Crystal & Symmetry & Functional & Unscreened free-carrier plasma energy ħω_p [eV] \\
\hline
PdCuGe2 & #164 & ML-r2SCAN & 7.3 \\
Ba2Pd6AuGe & #12 & ML-r2SCAN & 3.2 \\
La2Ni8SnP4 & #187 & ML-r²SCAN+rVV10 & 3.2 \\
Y2Pd2Bi & Immm & ML-r2SCAN & 3.8 \\